compound, symmetry, theory, bulk over shear modulus
YRuZn, F-43m, ML-r2SCAN, 3.75
monoclinic intermetallic Ta8Tm2Au, "C2/m, #12", ML-r2SCAN, 2.85
tetragonal Y4SbS3, "I4/mmm, #139", ML-r2SCAN, 1.73
Y2RuAu8, P4/mmm, ML-r2SCAN, 3.80
monoclinic InHfCo2N4 (indium hafnium cobalt nitride), "P2/m, #10", ML-r2SCAN, 2.04
LiHg4Se3S3, R3m, ML-r2SCAN+rVV10, 4.30
ZrPdSe, F-43m, ML-r2SCAN, 5.74
trigonal LaZrNi2Sb2 (lanthanum zirconium nickel antimonide), "P-3m1, #164", ML-r2SCAN+rVV10, 2.16
orthorhombic Y2CoS (yttrium cobalt sulfide), "Cmcm, #63", ML-r2SCAN, 1.64
monoclinic Be3Mn4Pt3O12S, "P2/m, #10", ML-r2SCAN+U, 2.80
monoclinic BiInTeSe2, "P21/m, #11", ML-r2SCAN+rVV10, 1.95
AgGa4Sc, C2/m, ML-r2SCAN, 2.85